None of the values below was calculated or measured; each is a machine-learned estimate of what the named method would yield. Some random noise has been added.

Our ML-estimated DFT (r2SCAN) estimate of the segregation energy (final minus initial energy as the dopant leaves the semiconductor interior for the best interface site) for ruthenium at an interstitial site at the boundary between Si(001) and a film of a-AlO₁.₂₉N₀.₁₄ (remark: an idealized interface; a learned potential made the glass) is 0.0 eV.
For a system consisting of zinc at an interstitial site at the boundary between Ge(110) and a film of Mo₃Si (remark: an idealized interface), the ML-estimated DFT (r2SCAN) interface segregation energy (lowest-energy interface site minus semiconductor bulk site) is about -2.0 eV.
We consider the Ti_i defect at the HfNi₂Si₂/Si(001) interface (remark: an idealized interface), for which the ML-estimated DFT (r2SCAN) dopant segregation energy is -2.6 eV.
ML-estimated DFT (r2SCAN) puts the best-site segregation energy for the Cr₃Si (A15)/SiGe(110) interface with one niobium atom in an interstitial position (remark: an idealized interface) at -3.17 eV.
The predicted dopant segregation energy (positive if the dopant prefers the semiconductor interior to every interface site) for phosphorus on a host lattice site sitting between the LaIr₂ film and the Ge(001) surface (remark: an idealized interface), using ML-estimated DFT (r2SCAN), is -1.6 eV.
For a substitutional arsenic atom in the interfacial region of Cu/Si(111) (remark: an idealized interface), the best-site segregation energy (interface minus semiconductor interior) expected from ML-estimated DFT (r2SCAN) is about -0.7 eV.
Result for ZrGe on Si(111) with an extra scandium atom between lattice sites at the interface (remark: an idealized interface), ML-estimated DFT (r2SCAN) level, minimum segregation energy (interface minus semiconductor interior, at the most favourable site): -1.4 eV.
The short answer is that the ML-estimated DFT (r2SCAN) interface segregation energy (referenced to the dopant inside the semiconductor, negative if the best interface site attracts it) for the magnesium-on-Si substitution located at the SiGe(110)/Ru (hcp) boundary (remark: an idealized interface) is -1.8 eV.
